Estimates, from a fitted model

# ML-estimated zero-frequency dielectric constant; ML-estimated volume per atom [Å³]; ML-estimated band gap [electronvolts]; ML-estimated bulk modulus [GPa]
GeZn10P6As2: 15.4 18.99 1.2 73
SrHf0.86Sn0.14O3: 24.3 13.63 5.6 160
Ba7TiPd3O12: 17.7 17.04 1.5 90
Ca2GdNbSe6: 22.0 24.8 1.0 57
Fe4Dy2O9: 18.3 11.84 1.8 160
Ba3LaV3O12: 12.2 15.88 3.4 65
Cr2SiS8: 7.5 21.8 1.4 22
HfBr4O12: 10.0 15.26 4.8 28
Ba7Co6GeO18: 15.9 14.35 1.3 110
FeBe2P2O8: 6.1 10.88 3.7 90
Sr3Bi2SO9: 16.4 16.06 3.2 57
YbTiNbO6: 27.2 11.75 3.9 160
Ge3Gd0.28Bi1.72O9: 11.4 14.60 4.1 61
Im-3m Pm2O1.8Te1.2: 21.1 21.2 2.2 80
ZnGe2Pd2O7 (P-42_1m, no. 113): 8.1 12.85 2.3 110
AgTa0.37Nb0.63O3: 377 12.20 2.7 150
LiAlC: 13.8 10.13 2.1 120
TiCo3GeO7: 15.4 10.73 2.4 160
Fe2H3BrO3 (Pnma, no. 62): 7.1 11.83 3.0 40
Sr2Y4SiS10: 15.1 22.1 2.9 68
RbNbS3: 23.1 25.5 1.2 28
Mg3Zn6GaBS12: 8.4 20.0 3.6 67
NaSrPO4: 10.1 12.79 7.4 72
SmGa9Bi4Se2O19: 19.8 14.19 2.6 90